amorphous Pb₉S₇₂Sb₁₁Te₈ by ML-r2SCAN+D3 (remark: a learned potential made the glass) => predicted band gap (tail states excluded) 1.3 eV
amorphous As23Si15S57Se5 by ML-r2SCAN+D3 (remark: a learned potential made the glass) => predicted band gap (tail states excluded) 2.4 eV
amorphous Ge₁₂S₂₂Se₂₇Si₃₉ by ML-DFT-HSE06 (remark: a learned potential made the glass) => predicted band gap (tail states excluded) 2.3 eV
amorphous La44Al32Si14Ti10 oxide by ML-DFT-r2SCAN (remark: a learned potential made the glass) => predicted band gap (tail states included) 3.8 eV